Output of a DFT surrogate for real and hypothetical materials:

La3BiS6 [P2_1/m, monoclinic] by ML-r2SCAN meta-GGA => r2SCAN electronic dielectric constant 7.47